Estimates from a network trained on simulations for possibly hypothetical materials:

With ML-r2SCAN with HSE06's shift, we obtain for La0.6Hf0.22Si0.18OxNy glass (N/(N+O) = 0.31) (remark: a learned potential made the glass; this method failed a lab check) a predicted Tauc bandgap E_g of 3.60 eV. Calculations on Al0.5Si0.45Zr0.05OxNy glass (N/(N+O) = 0.65) with ML-r2SCAN with HSE06's shift (remark: a learned potential made the glass; this method failed a lab check) yield a predicted Tauc bandgap E_g of 4.00 eV. Calculations on amorphous Nb61Ti28Si11 oxide with ML-r2SCAN with HSE06's shift (remark: a learned potential made the glass; this method failed a lab check) yield a predicted Tauc bandgap E_g of 4.17 eV. Calculations on Ga17Ge20In63 glass with ML-r2SCAN with HSE06's shift (remark: a learned potential made the glass; this method failed a lab check) yield a predicted Tauc bandgap E_g of 0.65 eV.